Surrogate-model predictions

crystal & method & remark & work of separation [J/m²] \\
\hline
cubic Cu$_3$Au(111) grown on rhombohedral In$_6$WO$_{12}$(0001) & ML-r2SCAN+rVV10 & this method failed a lab check: work of separation & 1.1 \\
I-42d CdSnAs2(100) on I-4 Cu2ZnGeTe4(100) & ML-r2SCAN+rVV10 & - & 1.6 \\
molybdenum(110)/magnesium diboride (10$\bar{1}$1) (aluminium diboride structure) & ML-r2SCAN+rVV10 & this method has passed no lab check, and failed one on pairs that react & 4 \\
P63mc ZnO(10-10) on Fm-3m BaSe(100) & ML-r2SCAN+rVV10 & - & 0.9 \\
cubic chromium(110) grown on cubic silver(100) & ML-r2SCAN+rVV10 & - & 2.9 \\
hexagonal palladium monotelluride (10$\bar{1}$1) grown on orthorhombic scandium monosilicide (010) & ML-r2SCAN+rVV10 & - & 2.5 \\
cubic gold(111) grown on hexagonal YCu$_5$(10$\bar{1}$0) & ML-r2SCAN+rVV10 & - & 3.1 \\
hexagonal holmium(0001) grown on rhombohedral strontium nitride bromide (10$\bar{1}$4) & ML-r2SCAN+rVV10 & this method failed a lab check: work of separation & 1.2 \\
tetragonal Zr$_5$Te$_4$(100) grown on cubic barium fluoride (111) & ML-r2SCAN+rVV10 & this method failed a lab check: work of separation & 0.5 \\
cubic potassium(111) grown on cubic calcium(111) & ML-r2SCAN+rVV10 & - & 0.5 \\
Fm-3m LiBr(110) on I-42d MgGeP2(100) & ML-r2SCAN+rVV10 & - & 0.6 \\
cubic neodymium monoselenide (100) grown on cubic zinc sulfide (110) & ML-r2SCAN+rVV10 & this method failed a lab check: work of separation & 0.7 \\